Surrogate-model predictions

crystal & space group & system & method & remark & result \\
\hline
B4 ZnO & - & Cl_O-Be_i complex & ML-HSE06 & shallow levels aren't counted & transition level for +3/+1 relative to the VBM 2.32 eV \\
α-Al2O3 & - & B substituting for Al paired with Si at an Al site & ML-estimated HSE06 & shallow levels aren't counted & ε(-1/-3) above the valence band maximum 7.51 eV \\
4H-SiC & - & Cl replacing a C atom next to a Cr interstitial & surrogate HSE06 & shallow levels aren't counted & +5/+4 thermodynamic level (from VBM) 0.03 eV \\
hexagonal GeO2 & - & nearest-neighbour configuration of La at a site normally held by Ge and the O vacancy & ML-estimated HSE06 & shallow levels aren't counted & +1/-1 thermodynamic level (from VBM) 3.8 eV \\
wurtzite AlN & P63mc & As_Al-Li_Al complex & estimated HSE06 & shallow levels aren't counted & +2/+1 thermodynamic level (from VBM) 0.2 eV \\
bulk 2H-MoS2 & - & barium atom occupying a molybdenum site paired with carbon replacing a sulfur atom & surrogate HSE06 & shallow levels aren't counted & transition level above valence band (0/-1) 0.71 eV \\
bulk hexagonal BN & - & Ti substituting for B and the Ga_N substitutional defect on neighbouring sites & ML-estimated HSE06 & shallow levels aren't counted & 0/-1 charge-state transition energy above the VBM 3.31 eV \\
HfZrO4 & Pc & C at a site normally held by O directly beside one Co atom in an interstitial position, an ordered alloy & estimated HSE06 & shallow levels aren't counted & +8/+7 level relative to the VBM 1.81 eV \\
wurtzite BeO & - & one K atom in an interstitial position in the first coordination shell of substitutional B on the Be site & ML-predicted HSE06 & shallow levels aren't counted & 0/-2 charge-state transition energy above the VBM 7.43 eV \\
monoclinic HfO2 & P21/c & nearest-neighbour configuration of F occupying one O site and one Mn atom in an interstitial position & ML-predicted HSE06 & shallow levels aren't counted & transition level above valence band (+4/+3) 1.73 eV \\
c-In2O3 & - & Ca on In's site next to interstitial Ni & ML-HSE06 & shallow levels aren't counted & position of the +1/0 level above the VBM 2.56 eV \\
β-Si3N4 & - & Ge on the Si site beside Ga replacing a N atom & ML-predicted HSE06 & shallow levels aren't counted & energy of the 0/-1 transition above the valence band top 3.68 eV \\
zircon, ZrSiO4 & - & Hf substituting for Zr immediately neighbouring one Sc atom in place of a host Zr atom & estimated HSE06 & shallow levels aren't counted & +1/0 charge-state transition energy above the VBM 0.16 eV \\
wurtzite GaN & - & single Cl interstitial next to Sr occupying one Ga site & ML-estimated HSE06 & shallow levels aren't counted & position of the +1/0 level above the VBM 0.38 eV \\
monoclinic ZrO2 & - & V_O vacancy next to a N atom at an interstitial site & ML-predicted HSE06 & shallow levels aren't counted & +1/0 thermodynamic level (from VBM) 2.94 eV \\
rhombohedral LaAlO3 & - & O vacancy beside Mn in place of one Al atom & surrogate HSE06 & shallow levels aren't counted & 0/-1 thermodynamic level (from VBM) 4.14 eV \\